formula; symmetry; case; functional; remark; result
1L α-In₂Se₃ (tetrahedral In down)/IrTe₂; -; -; ML-r2SCAN+rVV10 with HSE06 band edges; this method failed a lab check; n-type SBH 0.96 eV
hexagonal SrPt₂Si; No. 180; (101̄0) surface; ML-r2SCAN; -; surface energy per unit area 1.22 J/m2